Within ML-r2SCAN+rVV10, the tin cobalt telluride Sn3Co2Te (P-3m1, no. 164) is found to have a bulk modulus of 74 GPa.
Within ML-r2SCAN with HSE06 band edges, the Ba_Rb defect in rubidium silver sulfide RbAg3S2 (C2/m, no. 12) (in the growth limit that most favours this defect) (remark: further charges may be stable) is found to have a ΔHf (EF = E_VBM + Eg/2) of 0.46 eV.
the cesium strontium nickel fluoride Cs3SrNi2F9 (P-3m1, no. 164) was studied in ML-r2SCAN+U, where its conduction-band effective mass equals 24.6 m_e.
the yttrium bismuth vanadium oxide YBiV2O8 (I-4m2, no. 119) (temp. 300 K) was studied in ML-r²SCAN, where its isotopically pure lattice thermal conductivity equals 3.04 W m-1 K-1.
Interstitial Zn in BaSr3Ti4O12 (I4mm) was studied in an ML model of the study of a defect (r2SCAN, against HSE06's band edges) (remark: further charges may be stable), where its defect formation energy at mid-gap under the most favorable growth conditions equals 1.82 eV.
The (107) surface of Ba3O2(O2) (I4mm, no. 107) was studied in ML-r²SCAN, where its surface energy γ equals 0.50 J m-2.
Within ML-r2SCAN+U, the lithium indium molybdenum fluoride Li2InMoF6 (P1, no. 1) is found to have an effective hole mass of 4.2 m_e.
the TiNi2Ga/silicon(110) interface was studied in ML-r2SCAN with HSE06 band edges (remark: this method failed a lab check), where its electron barrier height equals 0.39 eV.
Within ML-r²SCAN, glassy Fe0.48Co0.37Hf0.15 (remark: a learned potential made the glass; the modulus is about 15% above a fully relaxed glass's) is found to have a modulus of elasticity of 145 GPa.
Within ML-r2SCAN, quasi-harmonic to first order, the scandium niobium germanide ScNb2Ge2 (Cmmm, no. 65) is found to have a mean linear thermal expansion coefficient at 300 K from r2SCAN of 7.8 ppm/°C.
Within ML-r2SCAN+rVV10 with HSE06 band edges, R-3m Sb(0001) on Pnma La2TiO5(001), fit 2 (remark: this method failed a lab check) is found to have an electron barrier height of 2.69 eV.
Within ML-r2SCAN+rVV10 with HSE06 band edges, the Zn_Cd defect in ordered CdTe0.5Se0.5 (P-4m2, no. 115) (in the growth limit that most favours this defect) (remark: further charges may be stable) is found to have a ΔHf (EF = E_VBM + Eg/2) of 0.06 eV.
Within ML-r2SCAN+rVV10, Sr4GeAs4 (P42/nmc, no. 137) is found to have a bulk modulus of 46.8 GPa.
The (114) surface of calcium manganese nickel arsenide CaMnNiAs2 (I-4m2, no. 119) was studied in ML-RPBE, where its E_ads of CO (RPBE) equals -1.05 eV.
Ca4SiTe2 (I-42d) was studied in ML-r2SCAN+rVV10, where its average LTC at 300 K excluding isotope scattering, from r2SCAN Boltzmann transport calculations equals 1.79 W m-1 K-1.
The Cl_O defect in magnesium tin oxide MgSn2O5 (Cmcm, no. 63) (in the growth limit that most favours this defect) was studied in ML-r2SCAN with HSE06 band edges (remark: further charges may be stable), where its ΔHf (EF = E_VBM + Eg/2) equals 0.25 eV.